Surrogate-model predictions for materials that may not exist

Task: estimate the ML-r²SCAN with HSE06 band edges result for N on O's site in KTaB2O6 [Pmn21] (remark: further charges may be stable).
Answer: (−/0) CTL above the VBM 2.5 eV

Task: estimate the ML-r²SCAN+rVV10 with HSE06 band edges result for a bromine atom occupying a sulfur lattice site in LaPS₄ [I4₁/acd] (remark: further charges may be stable).
Answer: (−/0) CTL above the VBM 2.1 eV